* HoRh (110) [Pm-3m]/SnNb2O6 (100) [C2/c] Schottky contact: ML-r²SCAN+rVV10 with HSE06 band edges (remark: this method failed a lab check; 4f levels left out) barrier height ΦBn 0.38 eV